Properties predicted by machine learning for known or invented materials (not first-principles results):

amorphous SiO2/HfO2 interface modified by an oxide layer of 75 at.% Ba and 25 at.% Ta on a cation basis; ML-r2SCAN (remark: a learned potential made the glass; this method failed a lab check; the HfO2 is largely crystalline); ΔVT: -1.123 V
amorphous SiO2/HfO2 with an oxide layer of 50% Ca and 50% Ta; ML-r2SCAN (remark: a learned potential made the glass; this method failed a lab check; the HfO2 is largely crystalline); ΔVT: -0.472 V
amorphous SiO2/HfO2 interface modified by an oxide layer of 75 at.% B and 25 at.% W on a cation basis; ML-r2SCAN (remark: a learned potential made the glass; this method failed a lab check; the HfO2 is largely crystalline); ΔVT: -0.197 V
amorphous SiO2/HfO2 interface modified by an oxide layer of 50 at.% Mo and 50 at.% Pm on a cation basis; ML-r2SCAN (remark: a learned potential made the glass; this method failed a lab check; the HfO2 is largely crystalline); ΔVT: -0.354 V
amorphous SiO2/HfO2 interface modified by an oxide layer of 50 at.% Lu and 50 at.% Tc on a cation basis; ML-r2SCAN (remark: a learned potential made the glass; this method failed a lab check; the HfO2 is largely crystalline); ΔVT: -0.193 V
amorphous SiO2/HfO2 interface modified by an oxide layer of 50 at.% C and 50 at.% P on a cation basis; ML-r2SCAN (remark: a learned potential made the glass; this method failed a lab check; the HfO2 is largely crystalline); ΔVT: -0.577 V
amorphous SiO2/HfO2 interface modified by an oxide layer of 50 at.% Lu and 50 at.% W on a cation basis; ML-r2SCAN (remark: a learned potential made the glass; this method failed a lab check; the HfO2 is largely crystalline); ΔVT: -0.099 V
amorphous SiO2/HfO2 interface modified by an oxide layer of 75 at.% W and 25 at.% Li on a cation basis; ML-r2SCAN (remark: a learned potential made the glass; this method failed a lab check; the HfO2 is largely crystalline); ΔVT: -0.494 V
amorphous SiO2/HfO2 interface modified by an oxide layer of 50 at.% Ba and 50 at.% Ra on a cation basis; ML-r2SCAN (remark: a learned potential made the glass; this method failed a lab check; the HfO2 is largely crystalline); ΔVT: -1.271 V
amorphous SiO2/HfO2 with an oxide layer of 50% Lu and 50% C; ML-r2SCAN (remark: a learned potential made the glass; this method failed a lab check; the HfO2 is largely crystalline); ΔVT: -0.308 V
amorphous SiO2/HfO2 interface modified by an oxide layer of 75 at.% Na and 25 at.% Pb on a cation basis; ML-r2SCAN (remark: a learned potential made the glass; this method failed a lab check; the HfO2 is largely crystalline); ΔVT: -1.461 V
amorphous SiO2/HfO2 interface modified by an oxide layer of 50 at.% Ba and 50 at.% Gd on a cation basis; ML-r2SCAN (remark: a learned potential made the glass; this method failed a lab check; the HfO2 is largely crystalline); ΔVT: -0.970 V